Output of a DFT surrogate for materials that may not exist (not first-principles results):

Sn–In–Hf–Si–O glass (15.9 at.% Sn, 8 at.% In, 7.3 at.% Hf, 3.5 at.% Si and 65.3 at.% O) / ML-r2SCAN+rVV10 (remark: a learned potential made the glass) / formation energy: -2.29 eV/atom
Mo2SeO3 in P3m1, Se-on-Mo antisite defect (Se_Mo) / ML-HSE06 (remark: further charges may be stable) / transition level above valence band (+1/0): 0.32 eV
amorphous Hf0.6Sc0.4O1.54N0.17 on 4H-SiC / ML-r2SCAN with hybrid band edges (remark: a learned potential made the glass; this method failed a lab check) / electron barrier: 0.52 eV
BaGaNbO5 in C2/c / ML-r2SCAN / mean electron effective mass: 1.22 m_e